All values below are estimates from a machine-learned model of what the named method would give, not calculations or measurements. Some random noise has been added.

The binding energy (neutral pair relative to its separate neutral parts, positive if bound) obtained with surrogate HSE06 for the 1NN complex of the O interstitial with the Au-on-Si substitution in Si (Fd-3m) is 0.89 eV.
Checked the surrogate HSE06 cluster binding energy (isolated neutral vacancy and dopants minus the neutral cluster) for a vacancy decorated with one N and two S on adjacent substitutional sites in silicon and got 7.75 eV.
Next is Co at an interstitial site at the interface of Si(001) with an overlayer of ZrGe (FeB type) (remark: an idealized interface), where surrogate r2SCAN puts the segregation energy (best interface site versus semiconductor bulk, negative values favour pile-up) at -2.8 eV.
The dopant segregation energy obtained with surrogate r2SCAN for Sn at a site normally held by Si at the interface of Ni2In3 on Si(001) (remark: an idealized interface) is -1.0 eV.
The short answer is that the surrogate r2SCAN energy of segregation (dopant at the optimal interface site minus dopant in the semiconductor) for a single S atom replacing Ge in the interfacial region of NiSi2/Ge(001) (remark: an idealized interface) is -1.86 eV.
Question: For the Cu(001)/MgB2(10-11) (aluminium diboride structure) boundary decorated with S impurities at 9.9e14 cm⁻² (remark: this method has passed no lab check, and failed one on pairs that react), what is the work of separation (relaxed, with the impurity staying on whichever surface gives the lower energy) in surrogate r2SCAN+rVV10? Answer: 1.89 J/m².
The surrogate r2SCAN functional places the bulk-to-interface segregation energy for one Sb atom in place of a host Si atom at the amorphous TiO2/Si(001) interface (remark: an idealized interface; a learned potential made the glass) at -0.3 eV.
For In(101) in contact with Hf-ended SrHfO3(101) (orthorhombic perovskite structure) across an interface containing S at a coverage of 3/4 ML (remark: this method failed a lab check: a work of adhesion's change between two substrates), surrogate r2SCAN+rVV10 gives the work of separation after relaxation as 0.9 J/m².
For the capture energy (drop in energy on adding one neutral interstitial to the neutral cluster) of the Se3V complex in Si (Fd-3m) with an extra Ni atom between lattice sites attached, surrogate HSE06 yields 1.4 eV.
Question: For a single Cl interstitial where HfGe meets Si(110) (remark: an idealized interface), what is the segregation energy in surrogate r2SCAN? Answer: about -1.3 eV.
As for the Ga-on-Ge substitution immediately neighbouring an extra Zn atom between lattice sites in Ge, the pair binding strength (energy by which the neutral pair lies below its separate neutral constituents) with surrogate HSE06 comes out at 1.4 eV.
In this work, the binding energy (neutral pair relative to its separate neutral parts, positive if bound) for one Cl atom in place of a host N atom and one Si atom in place of a host Al atom on neighbouring sites in wurtzite AlN at the surrogate HSE06 level is 0.8 eV.
Within the surrogate HSE06 approximation, the pair binding strength (energy by which the neutral pair lies below its separate neutral constituents) for the first-neighbour pair formed by the Y-on-Si substitution and the Cr-on-Si substitution in silicon takes the value 2.3 eV.
Note that the surrogate r2SCAN relaxed work of adhesion for Au(111) in contact with Pd-ended PdCoO2(0001) (delafossite structure) across an interface containing 0.43 ML of N (remark: not checked against measurements) is 0.9 J/m².
In the surrogate r2SCAN description of a layer of Sn(100) on a substrate of MoO2(010) (tugarinovite structure) with B at a dose of 1.4e15 cm^-2 sandwiched between them (remark: not checked against measurements), the relaxed separation work is 0.7 J/m2.
Our surrogate HSE06 estimate of the overall cluster binding energy (all species neutral, positive when more stable than the fully separated parts) for the vacancy-dopant cluster Bi2Sn2V in silicon is 4.87 eV.
With surrogate r2SCAN, the energy of segregation (dopant at the optimal interface site minus dopant in the semiconductor) for one Fe atom in an interstitial position in the interfacial region of C49-TiSi2/Ge(111) (remark: an idealized interface) is -2.83 eV.
In the surrogate HSE06 description of the Al interstitial trapped by a cluster of one Sn substituted next to a vacancy in Ge, the sequential binding energy (energy with which the preformed neutral cluster holds one further neutral interstitial) is about 5.0 eV.
